These calculated values have been blurred a little, so none is exact

monoclinic ZrO2, Sc substituting for Zr paired with Si substituting for Zr by approximate HSE06 -> binding energy (attraction positive) for Sc_Zr(-1) + Si_Zr(0) → Sc_Zr–Si_Zr(-1) 0.1 eV
wurtzite AlN, S atom occupying a N site beside a Be_Al substitution by approximate HSE06 -> E(+1/0) − E_VBM -0.19 eV
HfZrO4 (space group Pc), nearest-neighbor pair of magnesium on the hafnium site and lanthanum replacing a zirconium atom, an ordered alloy by approximate HSE06 -> defect-pair binding energy for La_Zr(-1) + Mg_Hf(-2) → La_Zr–Mg_Hf(-3) -0.21 eV
α-quartz SiO2, zirconium replacing a silicon atom beside an aluminum atom occupying a silicon site by approximate HSE06 -> binding energy (positive if they attract) (Al_Si(0) + Zr_Si(0) → Al_Si–Zr_Si(0)) -0.14 eV
C-type Y2O3, nearest-neighbour pair of F on the O sublattice and a single Ge atom replacing Y by approximate HSE06 -> energy lowering upon pairing, F_O(+1) + Ge_Y(-1) → F_O–Ge_Y(0) 1.29 eV
crystalline InGaZnO4, with Ga and Zn ordered in rows, +2 state of interstitially diffusing Pt by approximate r2SCAN -> diffusion barrier (along [0 1 0]) 1.87 eV
wurtzite GaN, B at a Ga site next to an extra, interstitial Be atom by approximate HSE06 -> transition level above valence band (+2/0) 2.43 eV
MoS2 (space group P63/mmc), mobile interstitial La, q = +3, bulk 2H by approximate r2SCAN (remark: r2SCAN's barrier changed by -0.38 eV from the smaller supercell to the larger, so it may not be converged in the cell's size) -> long-range migration barrier (within the (0 0 1) plane) 1.8 eV